Calculated results with some random noise added

approximate DFT-HSE06 gives an interstitial carbon atom neighboring a zinc substitutional in Si (silicon) (remark: Zn_Si–C_i(+1) can rearrange into a lower defect; Zn_Si–C_i(+1) has rearranged away from the named sites; the host may rearrange around Zn_Si–C_i(+1); Zn_Si–C_i can rearrange into a lower defect) a pairing energy (p-type limit, EF = Ev, > 0 is attractive) of 1.93 eV.
approximate DFT-HSE06 predicts that an interstitial fluorine atom neighboring hafnium substituting for indium in bixbyite indium(III) oxide [Ia3̄] (remark: Hf_In–F_i can rearrange into a lower defect; F_i can rearrange into a lower defect) has a pairing energy (n-type limit, EF = Ec, > 0 is attractive) of 0.73 eV.
approximate DFT-HSE06 gives tungsten substituting for hafnium neighboring gallium substituting for hafnium in monoclinic ordered Hf₀.₅Zr₀.₅O₂ [Pc] (ordered alloy) (remark: a level of Ga_Hf–W_Hf may be missing) a pairing energy ((Ga_Hf-W_Hf)[-] formed from Ga_Hf[-] + W_Hf[0], > 0 is attractive) of 0.23 eV.
approximate DFT-HSE06 predicts that an oxygen vacancy neighboring fluorine substituting for oxygen in sapphire (aluminum oxide) (remark: F_O–v_O(-2) has rearranged away from the named sites; at or just beyond a band edge in HSE06) has a trap depth Ec − Et (2-/3-) of -0.38 eV.
approximate DFT-HSE06 predicts that an interstitial hydrogen atom neighboring lithium substituting for gallium in GaN (gallium nitride) has a pairing energy (n-type limit, EF = Ec, > 0 is attractive) of 1.71 eV.
approximate DFT-HSE06 predicts that S on O's site next to interstitial Ga in beta-Ga2O3 [C2/m] has a pairing energy ((S_O-Gaᵢ)[+] formed from S_O[0] + Gaᵢ[+], > 0 is attractive) of 0.36 eV.
approximate DFT-HSE06 predicts that titanium substituting for aluminum neighboring oxygen substituting for nitrogen in AlN (aluminum nitride) has a pairing energy ((O_N-Ti_Al)[0] formed from O_N[+] + Ti_Al[-], > 0 is attractive) of 1.32 eV.
approximate DFT-r2SCAN predicts that vacancy-assisted diffusion of substitutional arsenic on nitrogen sites in orthorhombic disilicon dinitride oxide (singly positive) (remark: The program warned of excitonic_instability at the lowest form or on the highest hop, so an electronic state may not be the lowest; At the highest saddle the closed shell isn't the lowest electronic state) has a migration barrier along [0 0 1] of 4.51 eV.